Estimates, from a fitted model

Columns: ML-estimated refraction index; ML-estimated Debye temperature θ_D [K]; ML-estimated energy gap [electron volts]; ML-estimated highest phonon frequency [cm⁻¹]
K₂Ca₂Se₃O₁₂ | 1.58 315 4.80 940
Tb₂Tl₈S₁₃ | 2.89 159 1.39 370
BaYb2S2O8 | 1.76 348 3.31 1000
F4Li2Ni | 1.42 521 5.63 600
CsScSi₂O₆ | 1.69 503 6.34 1100
Na₃NiC₂O₆F | 1.55 477 4.44 1600
HfHg₂O₄ | 2.23 206 3.09 750
Cs₃CuBr₅ | 1.76 110 1.83 210
Li₃AgBi₃AsS₈ | 3.35 229 1.06 380
Mn₂Cu₂S₃O₁₂ | 1.74 356 3.47 1200
Cd₃In₂Mo₃H₆Se₁₈ | 2.67 160 1.74 1200
SrTi(BO3)2 | 1.92 539 3.72 1300